film of cubic barium sulfide (100) on hexagonal chromium disilicide (10-10) by ML-r2SCAN+rVV10 (remark: this method failed a lab check) -> W_sep 1.23 J/m^2
film of hexagonal strontium(10-10) on monoclinic bismuth oxide (10-1) by ML-r2SCAN+rVV10 (remark: this method failed a lab check) -> W_sep 2.64 J/m^2
P3121 Te(10-10) on P63/mmc BaAgSb(10-10) by ML-r2SCAN+rVV10 (remark: this method failed a lab check) -> W_sep 0.57 J/m^2
film of tetragonal zinc germanium arsenide (100) on orthorhombic Ba2PdF6(111), coincidence cell 2 by ML-r2SCAN+rVV10 (remark: this method failed a lab check) -> W_sep 0.70 J/m^2
film of cubic lithium chloride (100) on rhombohedral magnesium cyanamide (11-20) by ML-r2SCAN+rVV10 (remark: this method failed a lab check) -> W_sep 0.43 J/m^2
P6422 TaSi2(0001) on I-4 Ni3P(100), fit 2 by ML-r2SCAN+rVV10 (remark: this method failed a lab check) -> W_sep 4.22 J/m^2
film of tetragonal niobium phosphide (001) on trigonal zirconium ditelluride (0001) by ML-r2SCAN+rVV10 (remark: this method failed a lab check) -> W_sep 1.94 J/m^2
film of orthorhombic potassium cuprate(III) (110) on rhombohedral GST124(0001) by ML-r2SCAN+rVV10 (remark: this method failed a lab check) -> W_sep 0.21 J/m^2
film of orthorhombic Ba3P4(110) on hexagonal cadmium sulfide (10-10) by ML-r2SCAN+rVV10 (remark: this method failed a lab check) -> W_sep 0.76 J/m^2
film of tetragonal hafnium silicate (101) on cubic barium stannate (110) by ML-r2SCAN+rVV10 (remark: this method failed a lab check) -> W_sep 1.74 J/m^2
film of tin selenide (100) [Pnma] on cubic copper(100) by ML-r2SCAN+rVV10 (remark: this method failed a lab check) -> W_sep 1.25 J/m^2
film of cubic ceria(111) on hexagonal zinc oxide (10-10), coincidence cell 2 by ML-r2SCAN+rVV10 (remark: this method failed a lab check) -> W_sep 1.34 J/m^2